Surrogate-model predictions

Calculations on a pair made of magnesium substituting for lanthanum and interstitial vanadium in hexagonal La2O3 (space group P-3m1) with estimated hybrid DFT (HSE06) yield a binding energy E_b for Mg_La′ + vanadium_i× ⇌ (Mg_La–vanadium_i)′ (isolated defects minus complex) of 0.55 eV.

With ML-predicted hybrid DFT (HSE06), we obtain for the molybdenum-nitrogen pair (Mo_In–N_i) in bixbyite In2O3 (remark: shallow levels aren't counted) an ε(2+/1+) − E_v of 2.07 eV.

Calculations on the carbon-lithium pair (C_Si–Li_i) in zinc-blende Si0.5Ge0.5 (ordered arrangement of the alloy atoms) with estimated hybrid DFT (HSE06) yield a binding energy E_b for C_Si× + Li_i• + 2 e⁻ ⇌ (C_Si–Li_i)′ (isolated defects minus complex) of -0.06 eV.

Calculations on the beryllium-iron pair (Be_Al–Fe_Al) in alpha-Al2O3 (space group R-3c) with estimated hybrid DFT (HSE06) yield a binding energy E_b for Be_Al′ + Fe_Al′′ ⇌ (Be_Al–Fe_Al)′′′ (isolated defects minus complex) of -0.73 eV.

Calculations on interstitial iodine (I_i) diffusion in anatase TiO2 (space group I41/amd) (q = -1) with estimated hybrid DFT (HSE06) yield a migration barrier of 0.97 eV.

Calculations on the tantalum-tantalum pair (Ta_Hf–Ta_Hf) in ordered Hf0.5Zr0.5O2 (space group Pc) (ordered arrangement of the alloy atoms) with surrogate hybrid DFT (HSE06) yield a binding energy E_b for Ta_Hf× + Ta_Hf• ⇌ (Ta_Hf–Ta_Hf)• (isolated defects minus complex) of 0.16 eV.

Calculations on the boron-lutetium pair (B_Mo–Lu_Mo) in 2H-MoS2 (space group P63/mmc) with ML-estimated hybrid DFT (HSE06) (remark: shallow levels aren't counted) yield an ε(2-/3-) − E_v of 1.13 eV.

Calculations on the gallium-niobium pair (Ga_Ca–Nb_Ca) in CaF2 (space group Fm-3m) with ML-hybrid DFT (HSE06) (remark: shallow levels aren't counted) yield an ε(3+/2+) − E_v of 3.93 eV.

With estimated hybrid DFT (HSE06), we obtain for Si on C's site next to interstitial Cl in C (space group Fd-3m) (remark: shallow levels aren't counted) an ε(0/1-) − E_v of 4.19 eV.

Calculations on the nitrogen-nickel pair (N_O–Ni_i) in beta-Ga2O3 with ML-hybrid DFT (HSE06) (remark: shallow levels aren't counted) yield an ε(1+/0) − E_v of 3.03 eV.

Calculations on the phosphorus-chlorine pair (P_Ge–Cl_i) in Ge with estimated hybrid DFT (HSE06) yield a binding energy E_b for E_F = E_v + E_g/2 (isolated defects minus complex) of 0.05 eV.

With ML-predicted hybrid DFT (HSE06), we obtain for the selenium-manganese pair (Se_P–Mn_i) in InP (remark: shallow levels aren't counted) an ε(2+/1+) − E_v of 0.65 eV.